Rough figures, taken from calculations and perturbed at random

crystal & symmetry & case & method & remark & result \\
\hline
HfO2 & Pca21 & N at an O site beside N at an O site & approximate HSE06 & - & energy released by the reaction N_O(+1) + N_O(+2) → N_O–N_O(+3) 2.97 eV \\
α-Al2O3 & - & C_O-Cu_i pair & approximate HSE06 & a level of C_O–Cu_i may be missing & 0/-1 thermodynamic level (from VBM) 5.06 eV \\